Surrogate-model predictions (not calculations)

Calculations on BaZr0.5Sn0.5O3/LaYO3 on SrTiO3(001) with an ML model of a dielectric-dependent hybrid with spin–orbit coupling (remark: this method failed a lab check) yield an electron barrier from the first layer into the second of 0.73 eV.

With ML-r2SCANh, we obtain for Nd2MgZr2TiO10 (P21/c) an electronic permittivity of 4.30.

Calculations on Eu on Zn's site in Zn3Se2S (Cc) with ML-hybrid DFT (HSE06) (remark: further charges may be stable) yield a transition level above valence band (+1/0) of 0.61 eV.

Calculations on a neutral N monovacancy in B1 aluminium nitride (N-rich) with ML-DFT (r2SCAN) yield a formation energy of 6.51 eV.

With ML-r2SCAN+rVV10, we obtain for cubic ordered Hf0.75Zr0.25Sn (Pm-3m) a formation energy of -0.27 eV per atom.

Calculations on melt-quenched amorphous Ba0.41Sc0.26Al0.2Sn0.13Ox with ML-DFT (r2SCAN) (remark: a learned potential made the glass) yield a static dielectric constant of 14.0.

With ML-r2SCAN+D3, we obtain for melt-quenched amorphous As0.5Sb0.29Se0.21 (remark: a learned potential made the glass) a formation energy of 0.02 eV/atom.

With ML-r2SCAN+rVV10, we obtain for melt-quenched amorphous Te0.57Se0.43 (remark: a learned potential made the glass) a Young's modulus of 17.0 GPa.

Calculations on triclinic C22H30MgO10 (P-1) with ML-r2SCAN+rVV10 yield a formation energy of -0.47 eV per atom.

Calculations on BaRhMgP (P3121) with ML-DFT (r2SCAN) yield a bulk modulus of 66 GPa.

With ML-r2SCAN, without spin-orbit coupling, over all directions, we obtain for Ba2Ca(PO4)2 (R-3m) an electron effective mass of 1.51 electron masses.

With ML-DFT (r2SCAN), we obtain for amorphous Zr54Co31Cu15 (remark: a learned potential made the glass) a density of 7.43 g/cm³.

Calculations on tetragonal CaY2Zn (P4/mmm) with ML-DFT (r2SCAN) yield a plasma frequency of 2.60 eV.

With ML-DFT (r2SCAN), we obtain for rhombohedral AgCo2GaZr2 (R3m) a plasma frequency of 2.34 eV.

Calculations on Rh and Mo on each other's sites in Cr9MoRu3Rh9 (I4/mmm) (charge: 0) with ML-DFT (r2SCAN) yield an energy to exchange two nearby atoms of 0.11 eV.

With ML-DFT (r2SCAN), we obtain for the (11-20) surface of LaPd5 (P6/mmm) an adsorption energy of CH3 by r2SCAN of 0.28 eV.

With ML-r2SCAN+rVV10, we obtain for cubic PaRbS3 (Pm-3m) an electron effective mass of 4.1 electron masses.

Calculations on a SnS2 (0001) [P-3m1]/4H SiC (0001)A junction with ML-r2SCAN+rVV10 with HSE06 band edges yield a valence offset (film less substrate) of 0.23 eV.

With ML-r2SCAN with hybrid band edges, we obtain for amorphous Ga0.8Zr0.2O1.16N0.29 on GaN (remark: a learned potential made the glass; this method failed a lab check) an electron barrier of 0.53 eV.

With ML-DFT (r2SCAN), we obtain for a single platinum impurity atom in cubic elemental silicon (Si) (Im-3m) a heat of solution from its element of -0.97 eV.

Calculations on a Ga0.5625Al0.4375Sb/Al0.0625Ga0.9375As0.3125Sb0.6875 heterostructure, strained to InP (001) with ML-HSE06 with spin–orbit coupling (remark: this method failed a lab check) yield a hole barrier from the first layer into the second of 0.11 eV.

With ML-hybrid DFT (HSE06), we obtain for triclinic Cu3O24Rb4Si8Zn3 (P-1) a predicted band gap of 4.19 eV.

With ML-DFT (r2SCAN), we obtain for HfNb7Al12Au4 (Pc) a predicted band gap of 0.00 eV.

Calculations on In0.75Al0.25P/In0.375Ga0.625As0.8125Sb0.1875 on InP(001) with ML-HSE06 with spin–orbit coupling (remark: this method failed a lab check) yield an electron barrier from the first layer into the second of -0.57 eV.